{"compound": "Li2Si", "space_group": "#140", "system": "(100) surface", "method": "ML-GGA-PBEsol", "work function [eV]": 3.00}
{"compound": "MgCd2ZnSe4", "space_group": "#82", "system": "point defect Bi_Mg, under the most favorable growth conditions for the defect", "method": "ML-r²SCAN+rVV10 with HSE06 band edges", "remark": "further charges may be stable", "defect formation energy at mid-gap [eV]": 0.76}
{"compound": "CaYNiSe3", "space_group": "#63", "method": "ML-r²SCAN", "shear modulus [GPa]": 22.9}
{"compound": "Sc4IrIn3", "space_group": "#123", "system": "(105) surface", "method": "ML-r²SCAN+rVV10", "work function [eV]": 3.99}
{"compound": "Zr3Zn7Ge7Ru14C", "space_group": "#6", "method": "ML-r²SCAN", "free-carrier plasma frequency [eV]": 2.52}
{"compound": "Sn2TeS", "space_group": "P21/c", "system": "(010) surface", "method": "ML-r²SCAN+rVV10", "surface energy σ [J/m^2]": 0.28}
{"compound": "Li3MgBe2P3", "space_group": "#44", "system": "(100) surface, from the bulk band edges", "method": "ML-r²SCAN", "IP [eV]": 4.37}
{"compound": "BaCaTa3NbSi8O28", "space_group": "#1", "method": "ML-r²SCAN", "electronic contribution to the dielectric constant from r2SCAN": 3.07}